| formula | space group | theory | electron band mass [m₀] |
|---|---|---|---|
| NaLiSi₁₀O₂₁ | P-1 | ML-r2SCAN+rVV10 | 0.56 |
| La8MgTi4O20 | Pm | ML-r²SCAN | 4.4 |
| Sr₂CoSbO₆ | C2/m | ML-r2SCAN+U | 12.6 |
| Sc₂Nb₂Si₃Rh₃O₁₂ | P6₃mc | ML-r2SCAN, without spin-orbit coupling, over all directions | 2.08 |
| Ba3Sr2MgS6 | C2/m | ML-r2SCAN+rVV10 | 0.47 |
| Sr2Ca3In6F28 | C2/m | ML-r²SCAN | 0.63 |
| GaHg(CO3)Cl2 | P-1 | ML-r2SCAN+rVV10 | 1.63 |
| RbLi₂La₃B₄O₁₂ | P2₁ | ML-r²SCAN | 6.2 |
| MgAl₃GaAs₂O₁₀ | P-1 | ML-r2SCAN+U | 1.11 |
| Ra₂ZrUO₆ | P2₁/c | ML-r2SCAN+U | 2.18 |
| C16H28B2O4 | P-1 | ML-r2SCAN+rVV10 | 5.8 |
| FrK₂Cu₃As₂ | R-3m | ML-r2SCAN+rVV10 | 0.32 |
| Cs₃TlSb₂ | C2 | ML-HSE06 with spin-orbit coupling where it matters, over all directions | 0.70 |
| Sc₂TiNbN₅ | Cmc2₁ | ML-r²SCAN | 0.57 |
| silver metaborate (AgBO₂) | P2₁/c | ML-r²SCAN | 0.69 |
| ordered Li₀.₅Rb₁.₅F₃ | Amm2 | ML-r²SCAN | 8.8 |
| C₁₀H₆ClN₃S | P-1 | ML-r2SCAN+rVV10 | 5.7 |
| chiolite-type Na₅Cr₃F₁₄ | - | ML-r2SCAN+U | 9.3 |
| Mg6Al3CuAg2Te12 | I-4 | ML-r²SCAN | 0.200 |
| (H3O)Cl·H2O | P21/c | ML-r2SCAN+rVV10 | 0.47 |
| CuN₄O₁₀ | P2₁/m | ML-r2SCAN+U | 20.7 |
| CaSn4Se5 | I4/m | ML-r2SCAN+rVV10 | 0.172 |
| NaCa₁₄Ru(O₂)₁₆ | Imm2 | ML-HSE06 with spin-orbit coupling where it matters, over all directions | 8.4 |
| lanthanum scandium oxide (LaScO₃) | Ia-3 | ML-r2SCAN, without spin-orbit coupling, over all directions | 0.99 |